Within ML-r²SCAN+rVV10, Zr2TiS4 (space group C2/m, monoclinic) is found to have a largest intraband plasma frequency of 2.6 eV.

MgZr2As (space group R3m, rhombohedral) was studied in ML-r²SCAN, where its largest intraband plasma frequency equals 3.8 eV.

Within ML-r²SCAN, La10Ga3Te3 (space group P-62m, hexagonal) is found to have a largest intraband plasma frequency of 1.9 eV.

Within ML-r²SCAN, Ru4W (space group I4/m) is found to have a largest intraband plasma frequency of 7.3 eV.

Within ML-r²SCAN, In2AlGe (space group P3_212, trigonal) is found to have a largest intraband plasma frequency of 5.8 eV.

SrFeGaP (space group P4/nmm, tetragonal) was studied in ML-r²SCAN+rVV10, where its largest intraband plasma frequency equals 5.3 eV.

PdPt2Cu (space group Imma, orthorhombic) was studied in ML-r²SCAN, where its largest intraband plasma frequency equals 7.3 eV.

LiSr3PtO6 (space group R-3c, rhombohedral) was studied in ML-r²SCAN, where its largest intraband plasma frequency equals 1.2 eV.

Within ML-r²SCAN+rVV10, BiCo2Te3 (space group C2/m, monoclinic) is found to have a largest intraband plasma frequency of 3.0 eV.

Fe2CuGe (space group P63/mmc) was studied in ML-r²SCAN, where its largest intraband plasma frequency equals 5.7 eV.

Within ML-r²SCAN, La2Au5Ge3 (space group Ibam) is found to have a largest intraband plasma frequency of 3.7 eV.

Within ML-r²SCAN+rVV10, Ca3TaP4 (space group Pnma, orthorhombic) is found to have a largest intraband plasma frequency of 2.7 eV.

Within ML-r²SCAN, CaHf2Pt (space group Cmcm, orthorhombic) is found to have a largest intraband plasma frequency of 3.6 eV.

Within ML-r²SCAN, Sr3Au4Mg7 (space group C2/m) is found to have a largest intraband plasma frequency of 4.8 eV.

Within ML-r²SCAN+rVV10, ordered La3InTe0.5Se1.5 (space group Cmc2_1, orthorhombic) is found to have a largest intraband plasma frequency of 2.2 eV.

UAs2 (space group Pnma) was studied in ML-r²SCAN, where its largest intraband plasma frequency equals 1.2 eV.